# Machine-learning estimates for materials that may not exist (not calculations)

CaMnBF7 (#15) was studied in ML-r2SCAN+U+rVV10 and HSE06, where its clamped-ion dielectric permittivity ε(∞) equals 2.0.

Ti2Nb2C3(001) (#12) was studied in ML-r²SCAN, where its work function φ equals 3.5 eV.

The bismuth–niobium anti-site defect pair in BiNbO4 (#109) (charge: 0) was studied in ML-r²SCAN, where its antisite pair formation energy (nearby sites) equals 1.0 eV.

Within ML-r2SCAN with hybrid band edges, a Ta0.9Y0.1O2.4/4H-SiC gate stack (remark: a learned potential made the glass; this method failed a lab check) is found to have a conduction-band edge of Ta0.9Y0.1O2.4 above that of 4H-SiC of 0.3 eV.

Within ML-r²SCAN, Zr0.95Sc0.05O1.975 glass (remark: a learned potential made the glass) is found to have a static dielectric constant of 24.

Ta3Nb2Au2 (#2) was studied in ML-r²SCAN, where its bare plasma frequency ωpl equals 4.1 eV.

Ag7Ga3 (C2/m) was studied in ML-r²SCAN, where its predicted energy gap equals 0.0 eV.

Within ML-r²SCAN, SrBiAlTiO6 (#146) (remark: without LO-TO splitting) is found to have a highest optical phonon frequency at Γ of 788 1/cm.